Estimated by a model fitted to DFT

Compound; Symmetry; Case; Theory; Remark; Result
zinc-blende InP; F-43m; 1NN complex of Nb occupying one In site with O occupying one P site; ML-HSE06; -; binding energy, neutral complex from neutral partners 0.67 eV
c-Si; -; substitutional Pd on the Si sublattice paired with a V_Si vacancy; ML-HSE06; -; E_B (neutral) 2.36 eV
4H-SiC; -; nearest-neighbor pair of titanium substituting for silicon and calcium at a silicon site; estimated HSE06; -; energy released by the reaction Ca_Si(-1) + Ti_Si(0) → Ca_Si–Ti_Si(-1) 0.22 eV
MgO; Fm-3m; Fe on Mg's site next to a vacancy of O; ML-HSE06; -; binding energy of the -2 complex 0.78 eV
B4 ZnO; -; nearest-neighbor pair of a Si atom occupying an O site and F in place of one O atom; estimated HSE06; -; energy lowering upon pairing, F_O(+1) + Si_O(+2) → F_O–Si_O(+3) -0.55 eV
alpha-Al2O3; R-3c; Be on Al's site next to Sb on Al's site; ML-HSE06; shallow levels aren't counted; charge transition level (-1/-3) below the conduction band minimum 0.78 eV
Y2O3; -; diffusing B interstitials carrying total charge -1, bixbyite; ML-estimated r2SCAN; -; migration barrier 1.83 eV
β-Ga2O3; C2/m; C on O's site next to Fe on Ga's site; estimated HSE06; shallow levels aren't counted; +4/+3 level, VBM-referenced 1.66 eV
wurtzite AlN; -; nearest-neighbor pair of an Al atom at an interstitial site and Ca replacing an Al atom; ML-HSE06; -; Fermi-level-dependent binding energy at the conduction band's bottom 0.25 eV
zinc-blende ZnSe; F-43m; nearest-neighbor pair of In at a Zn site and Ga in place of one Zn atom; ML-predicted HSE06; -; pair binding energy (Ga_Zn(+1) + In_Zn(+1) → Ga_Zn–In_Zn(+2)) -0.24 eV
2H-WSe2; P63/mmc; complex of a silver atom occupying a tungsten site and germanium substituting for tungsten; ML-predicted HSE06; -; association energy for Ag_W(0) + Ge_W(0) → Ag_W–Ge_W(0) 0.34 eV
β-Si3N4; P63/m; first-neighbour pair formed by Mg occupying one Si site and I on the N sublattice; surrogate HSE06; shallow levels aren't counted; 0/-2 level, VBM-referenced 4.58 eV
MoS2; -; Ru_i in charge state 0, bulk 2H; ML-estimated HSE06; -; hopping barrier for long-range diffusion 1.38 eV
wurtzite GaN; -; Ba interstitial [+2]; ML-r2SCAN; -; migration enthalpy 1.4 eV
monoclinic HfO2; -; substitutional Mo on the Hf sublattice beside F on the O site; estimated HSE06; shallow levels aren't counted; +2/+1 level, VBM-referenced 2.96 eV
tetragonal SrTiO3; -; interstitial W [+3]; ML-HSE06; -; hopping barrier for long-range diffusion 2.37 eV
LaAlO3; R-3c; migration of interstitial Cu, rhombohedral, charge 0; ML-estimated r2SCAN; -; hopping barrier for long-range diffusion 1.21 eV
quartz-type GeO2; -; Cl at a site normally held by O with one Zn atom in place of a host Ge atom as its nearest neighbour; ML-estimated HSE06; -; energy lowering upon pairing, Cl_O(+1) + Zn_Ge(-2) → Cl_O–Zn_Ge(-1) 2.69 eV
monoclinic ZrO2; P21/c; Al atom occupying a Zr site paired with Fe at a Zr site; ML-predicted HSE06; -; binding energy of the pair in charge state -3 -0.13 eV
diamond; -; first-neighbour pair formed by Mn occupying one C site and the Be interstitial; surrogate HSE06; shallow levels aren't counted; transition level above valence band (+3/+2) 0.02 eV
α-quartz SiO2; -; first-neighbour pair formed by Se at a site normally held by O and the V_O defect; ML-predicted HSE06; -; equilibrium binding energy at the valence band's top -0.74 eV
cubic Sc2O3; Ia-3; nearest-neighbour pair of a single C atom replacing O and substitutional Cu on the Sc site; ML-predicted HSE06; shallow levels aren't counted; +2/0 ionization level above the VBM 3.32 eV
zinc-blende AlAs; -; complex of an Al_As substitution and substitutional Cd on the Al sublattice; estimated HSE06; shallow levels aren't counted; transition level above valence band (0/-1) 0.89 eV
La2O3; P-3m1; silver migration by the interstitial mechanism, hexagonal, charge +2; ML-estimated r2SCAN; -; diffusion barrier 1.12 eV
GaP; F-43m; Sb in interstitial configuration with charge +1, zinc-blende; surrogate r2SCAN; -; migration enthalpy 0.89 eV
zinc-blende BAs; -; Ga on B's site next to interstitial Fe; ML-HSE06; shallow levels aren't counted; transition level above valence band (+2/+1) 0.07 eV
anatase (titanium dioxide); -; interstitial vanadium atom neighboring substitutional C on the Ti site; ML-estimated DFT-HSE06; shallow levels aren't counted; ε(+1/0) − E_v 3.43 eV
bulk hexagonal BN; -; complex of the Y-on-B substitution and N at an interstitial site at nearest-neighbour separation; ML-HSE06; shallow levels aren't counted; -1/-2 charge-state transition energy above the VBM 4.33 eV
zinc-blende SiGe; -; Al on Si's site next to C on Si's site, an ordered alloy; ML-HSE06; -; binding energy of the pair in charge state -1 0.08 eV
HfZrO4; Pc; Ga in place of one Hf atom paired with P substituting for O, an ordered alloy; ML-estimated HSE06; shallow levels aren't counted; +2/0 level relative to the VBM 2.94 eV
In0.5Ga0.5As, with In and Ga in alternate (001) planes (the real alloy is mostly random); -; first-neighbour pair formed by Si on the Ga sublattice and a single Al atom replacing In; estimated HSE06; -; stabilization energy of the pair in Al_In(0) + Si_Ga(+1) → Al_In–Si_Ga(+1) -0.05 eV
cuprite Cu2O; -; Ni on Cu's site next to O on Cu's site; estimated HSE06; -; binding energy when E_F lies at the valence band's top -0.1 eV